Approximate values: calculated results with some random noise added.

In this work, the binding energy for neutral pair from neutral constituents (energy cost of separating the pair) for an indium substitutional on cadmium next to a hydrogen interstitial (In_Cd–Hᵢ) in cadmium telluride (CdTe) at the approximate hybrid DFT (HSE06) level is 1.63 eV.
When carbon on the silicon site next to a sulfur substitutional on carbon (C_Si–S_C) in 4H-CSi (remark: C_Si–S_C can rearrange into a lower defect) is treated with approximate hybrid DFT (HSE06), the binding energy for neutral pair from neutral constituents (energy cost of separating the pair) is 2.10 eV.
The binding energy for neutral pair from neutral constituents (energy cost of separating the pair) for a nitrogen substitutional on oxygen next to a silicon substitutional on aluminum (N_O–Si_Al) in rhombohedral AlLaO₃ (R3̄c, No. 167), according to approximate hybrid DFT (HSE06), is 4.0 eV.
The approximate hybrid DFT (HSE06) value of the binding energy for neutral pair from neutral constituents (energy cost of separating the pair) for a fluorine substitutional on oxygen next to a magnesium substitutional on scandium (F_O–Mg_Sc) in C-type O₃Sc₂ is 5.41 eV.
Based on approximate hybrid DFT (HSE06), the binding energy for neutral pair from neutral constituents (energy cost of separating the pair) for a scandium vacancy next to a hydrogen interstitial (V_Sc–Hᵢ) in cubic O₃Sc₂ is estimated at about 4.79 eV.
In approximate hybrid DFT (HSE06), the binding energy for neutral pair from neutral constituents (energy cost of separating the pair) associated with O on S's site next to Ta on W's site in 2H-WS2 (P63/mmc) is about -0.2 eV.
Going by approximate hybrid DFT (HSE06), the binding energy for neutral pair from neutral constituents (energy cost of separating the pair) for a carbon substitutional on oxygen next to a tantalum substitutional on zirconium (C_O–Ta_Zr) in baddeleyite (O₂Zr) should be 2.61 eV.
For the binding energy for neutral pair from neutral constituents (energy cost of separating the pair) for an aluminum substitutional on zirconium next to a carbon substitutional on oxygen (Al_Zr–C_O) in monoclinic O₂Zr, the approximate hybrid DFT (HSE06) value is 3.20 eV.
The binding energy for neutral pair from neutral constituents (energy cost of separating the pair) for carbon on the silicon site next to a hydrogen interstitial (C_Si–Hᵢ) in 4H-CSi, according to approximate hybrid DFT (HSE06), is 2.33 eV.
